These calculated values have been blurred a little, so none is exact.

Based on approximate HSE, the migration energy barrier E_m parallel to the (0 0 1) plane for migration of the In interstitial in bulk 2H-tungsten disulfide (singly positive) (remark: r2SCAN's barrier changed by -0.28 eV from the smaller supercell to the larger, so it may not be converged in the cell's size) is estimated at 1.7 eV.
The migration barrier for 3D diffusion for Ta migration by the interstitial mechanism in AlAs (F-43m, zinc-blende, charge +2, unpaired electrons: 3) (remark: If the spin changes on the way, to 1 unpaired electrons, the barrier in r2SCAN could be as low as 2.27 eV; If the spin changes on the way, to 1 unpaired electrons, the barrier in HSE06 could be as low as 2.34 eV), according to approximate HSE, is 2.45 eV.
At the approximate r²SCAN level, the migration barrier for 3D diffusion for the Ge–vacancy pair moving on the Nb sublattice in bcc niobium is about 0.9 eV.
The approximate r²SCAN number for the migration barrier for 3D diffusion of the Si–vacancy pair moving on the Ti sublattice in rock salt titanium carbide (remark: The C atoms round a vacancy of Ti can bond to each other in many ways, of which a search meets only some) is about 6.04 eV.
This section concerns the Ti–vacancy pair moving on the Cu sublattice in fcc copper, whose migration barrier for 3D diffusion in approximate r²SCAN is 1.14 eV.
Turning to migration of the Fe interstitial in α-quartz silica (singly positive, unpaired electrons: 3), the approximate r²SCAN energy barrier for migration along [0 0 1] amounts to 0.6 eV.
The migration barrier for 3D diffusion for migration of the Fe interstitial in zinc blende ZnTe (singly positive, unpaired electrons: 3) (remark: The search reached its limit of time before it had tried every likely hop, so a lower path is likelier than usual), according to approximate r²SCAN, is 0.46 eV.
With the approximate r²SCAN functional, the migration barrier for 3D diffusion for migration of the Ti interstitial in zinc blende cadmium telluride (singly positive, unpaired electrons: 3) (remark: The search reached its limit of time before it had tried every likely hop, so a lower path is likelier than usual) works out to about 0.98 eV.
Our approximate r²SCAN estimate of the migration barrier for 3D diffusion for Mg migration by the vacancy mechanism in W (Im-3m, bcc, on W's site, paired with a vacancy of W) is about 1.86 eV.
For migration of the Ta interstitial in tetragonal tin monoxide (triply positive) (remark: r2SCAN's barrier changed by +0.70 eV from the smaller supercell to the larger, so it may not be converged in the cell's size), the migration energy barrier E_m parallel to the (0 0 1) plane at the approximate HSE level of theory is about 2.4 eV.
